GaBe2AgS4 [No. 31], (110) surface, from the bulk band edges by ML-DFT-r2SCAN -> VBM depth below vacuum 6.14 eV
Mn5Ge3O12 [No. 14], (10-2) surface, from the bulk band edges by ML-DFT-HSE06 -> VBM depth below vacuum 6.42 eV
Si19C17 [No. 107], (100) surface, from the bulk band edges by ML-DFT-HSE06 -> VBM depth below vacuum 5.63 eV
C16H36Ag2N4O5 [No. 5], (20-1) surface, from the bulk band edges by ML-r²SCAN+rVV10 -> VBM depth below vacuum 4.80 eV
ordered Mg0.5Cd0.5Te [No. 8], (010) surface, from the bulk band edges by ML-DFT-HSE06 -> VBM depth below vacuum 6.07 eV
Sn2Mn2Ca5As10 [No. 24], (011) surface, from the bulk band edges by ML-r²SCAN+rVV10 -> VBM depth below vacuum 4.35 eV
NiTl2Cl3F [No. 14], (100) surface, from the bulk band edges by ML-r²SCAN+U -> VBM depth below vacuum 6.29 eV
Tl2SiTe4 [No. 62], (010) surface, from the bulk band edges by ML-DFT-HSE06 -> VBM depth below vacuum 4.96 eV
GaSrF6 [No. 148], (0001) surface, from the bulk band edges by ML-r²SCAN+U -> VBM depth below vacuum 9.59 eV
Be2MgSe3 [No. 44], (010) surface, from the bulk band edges by ML-DFT-HSE06 -> VBM depth below vacuum 6.44 eV
CrH2C4PO4 [No. 64], (010) surface, from the bulk band edges by ML-DFT-HSE06 -> VBM depth below vacuum 7.08 eV
Mn2PtS6 [C2/m], (201) surface, from the bulk band edges by ML-DFT-HSE06 -> VBM depth below vacuum 6.36 eV
TaSr3KO6 [No. 167], (11-20) surface, from the bulk band edges by ML-DFT-HSE06 -> VBM depth below vacuum 4.34 eV
Cd(IO3)2 [P21], (001) surface, from the bulk band edges by ML-DFT-HSE06 -> VBM depth below vacuum 7.95 eV
Lu3BiO6 [P1], (10-1) surface, from the bulk band edges by ML-DFT-HSE06 -> VBM depth below vacuum 5.15 eV
Rb2GeP2 [No. 72], (130) surface, from the bulk band edges by ML-r²SCAN+rVV10 -> VBM depth below vacuum 2.42 eV
BiSe2 [No. 14], (100) surface, from the bulk band edges by ML-DFT-HSE06 -> VBM depth below vacuum 5.24 eV
Mg2Sn3Se8 [P213], (221) surface, from the bulk band edges by ML-DFT-HSE06 -> VBM depth below vacuum 6.57 eV
CdTiO3 [P4mm], (001) surface, from the bulk band edges by ML-DFT-r2SCAN -> VBM depth below vacuum 5.61 eV
In2Sc2S3O3 [No. 115], (001) surface, from the bulk band edges by ML-DFT-r2SCAN -> VBM depth below vacuum 6.45 eV
AlBiS3 [No. 62], (102) surface, from the bulk band edges by ML-DFT-HSE06 -> VBM depth below vacuum 6.60 eV
AuYS2 [No. 62], (111) surface, from the bulk band edges by ML-DFT-HSE06 -> VBM depth below vacuum 6.24 eV
AgYSrSe3 [No. 63], (010) surface, from the bulk band edges by ML-DFT-HSE06 -> VBM depth below vacuum 3.71 eV
SrHfV6O14 [P2/c], (111) surface, from the bulk band edges by ML-DFT-HSE06 -> VBM depth below vacuum 6.21 eV